{"compound": "Zn3CuSc6", "space_group": "R3m, No. 160", "method": "ML-r²SCAN", "plasma frequency [eV]": 1.82}
{"compound": "AgNbO3/La0.5Bi0.5AlO3 heterojunction, (001) orientation, at the in-plane lattice constant of KTaO3", "method": "an ML model of a dielectric-dependent hybrid + SOC", "remark": "this method failed a lab check", "barrier height for electrons going from the first layer to the second layer [eV]": 1.36}